Q: What does ML-r2SCAN+rVV10 with HSE06 band edges give for the CaS(100)/PdS2(001) interface?
A: The valence-band edge of CaS above that of PdS2 is -0.4 eV.

Task: estimate the ML-r2SCAN+rVV10 with HSE06 band edges result for the MgF2(100)/Ca3PN(110) interface.
Answer: valence-band edge of MgF2 above that of Ca3PN -7.2 eV

Q: What does ML-r2SCAN+rVV10 with HSE06 band edges give for the BaCl2(001)/rhombohedral GeTe(11-20) interface?
A: The valence-band edge of BaCl2 above that of GeTe is -2.9 eV.

Task: estimate the ML-r2SCAN+rVV10 with HSE06 band edges result for the CaO(100)/Si(111) interface.
Answer: valence-band edge of CaO above that of Si -3.2 eV

Task: estimate the ML-r2SCAN+rVV10 with HSE06 band edges result for P42/mnm MgSb2O6(100) on Fm-3m HoN(100), fit 2 (remark: 4f levels left out).
Answer: valence-band edge of MgSb2O6 above that of HoN -3.2 eV

Task: estimate the ML-r2SCAN+rVV10 with HSE06 band edges result for P-3m1 CaMg2As2(0001) on F-43m ZnTe(110).
Answer: valence-band edge of CaMg2As2 above that of ZnTe 0.3 eV

Task: estimate the ML-r2SCAN+rVV10 with HSE06 band edges result for the AlGaAs2(001) [zincblende (100)]/BaNb2O6(001) interface, coincidence cell 2.
Answer: valence-band edge of AlGaAs2 above that of BaNb2O6 3.7 eV

Q: What does ML-r2SCAN+rVV10 with HSE06 band edges give for Pmn21 Ag3AsS4(010) on Fd-3m C(100)?
A: The valence-band edge of Ag3AsS4 above that of C is 0.6 eV.

Task: estimate the ML-r2SCAN+rVV10 with HSE06 band edges result for the Ba4Sb2O(001)/ZnO(11-20) interface.
Answer: valence-band edge of Ba4Sb2O above that of ZnO 2.6 eV

Q: What does ML-r2SCAN+rVV10 with HSE06 band edges give for the Cu3TaTe4(110)/SiB3(110) interface?
A: The valence-band edge of Cu3TaTe4 above that of SiB3 is 0.5 eV.

Q: What does ML-r2SCAN+rVV10 with HSE06 band edges give for the GdInO3(10-10)/PbSe(111) interface, coincidence cell 2 (remark: 4f levels left out)?
A: The valence-band edge of GdInO3 above that of PbSe is -2.7 eV.

Task: estimate the ML-r2SCAN+rVV10 with HSE06 band edges result for Fd-3m Si(100) on F-43m TiCoSb(100).
Answer: valence-band edge of Si above that of TiCoSb 0.5 eV

Task: estimate the ML-r2SCAN+rVV10 with HSE06 band edges result for P-3m1 HfS2(0001) on Pna21 MgGeN2(010).
Answer: valence-band edge of HfS2 above that of MgGeN2 -0.1 eV

Q: What does ML-r2SCAN+rVV10 with HSE06 band edges give for the Sr2GeSe4(010)/CaCd2Sb2(0001) interface?
A: The valence-band edge of Sr2GeSe4 above that of CaCd2Sb2 is -1.8 eV.

Task: estimate the ML-r2SCAN+rVV10 with HSE06 band edges result for the KHoS2(10-14)/Ba2ZnAs2(010) interface (remark: 4f levels left out).
Answer: valence-band edge of KHoS2 above that of Ba2ZnAs2 -1.9 eV

Task: estimate the ML-r2SCAN+rVV10 with HSE06 band edges result for Pbca PdSe2(001) on Fm-3m CdF2(110).
Answer: valence-band edge of PdSe2 above that of CdF2 3.3 eV

Q: What does ML-r2SCAN+rVV10 with HSE06 band edges give for the Bi2Al4O9(001)/HfOS(100) [P2_13] interface, coincidence cell 3?
A: The valence-band edge of Bi2Al4O9 above that of HfOS is -0.7 eV.

Q: What does ML-r2SCAN+rVV10 with HSE06 band edges give for P3121 AlPO4(0001) on I41/a BaMoO4(101)?
A: The valence-band edge of AlPO4 above that of BaMoO4 is 0.2 eV.

Task: estimate the ML-r2SCAN+rVV10 with HSE06 band edges result for the SnF4(001)/CdTe(111)B interface.
Answer: valence-band edge of SnF4 above that of CdTe -5.4 eV

Task: estimate the ML-r2SCAN+rVV10 with HSE06 band edges result for the cubic La2O3(110)/cubic ZrO2(110) interface.
Answer: valence-band edge of La2O3 above that of ZrO2 -0.4 eV

Q: What does ML-r2SCAN+rVV10 with HSE06 band edges give for the SrSnO3(010)/Na2PtO2(011) interface?
A: The valence-band edge of SrSnO3 above that of Na2PtO2 is -1.5 eV.

Q: What does ML-r2SCAN+rVV10 with HSE06 band edges give for the ScN(100)/InSe(0001) [P6_3/mmc] interface?
A: The valence-band edge of ScN above that of InSe is 1.2 eV.

Q: What does ML-r2SCAN+rVV10 with HSE06 band edges give for R-3 MnTiO3(01-12) on P63/mmc BaNiO3(10-10)?
A: The valence-band edge of MnTiO3 above that of BaNiO3 is 1.4 eV.

Task: estimate the ML-r2SCAN+rVV10 with HSE06 band edges result for the InN(0001)B/LaBr3(10-10) interface, coincidence cell 2.
Answer: valence-band edge of InN above that of LaBr3 1.2 eV